Predictions of a model fitted to DFT:

ML-PBEsol predicts that the Sc-Hf-Pt compound ScHfPt6 [Fm-3m] has an intrinsic resistivity at 300 K of 12 micro-ohm cm.
an ML model of a dielectric-dependent hybrid + SOC gives the interface of LaIn0.75Al0.25O3 with AgNb0.75Ta0.25O3 on La0.5Y0.5ScO3(001) (remark: this method failed a lab check) a valence-band edge of LaAl0.25In0.75O3 above that of AgTa0.25Nb0.75O3 of -0.6 eV.
ML-r2SCAN+rVV10 with HSE06 band edges predicts that orthorhombic PtSi(100) on top of orthorhombic Sr2Sn(101) (remark: this method failed a lab check) has an electron barrier height of 0.4 eV.
ML-HSE06 + SOC gives the interface of Ge with AlP on Ge(110) (remark: this method failed a lab check) a valence-band edge of Ge above that of AlP of 1.6 eV.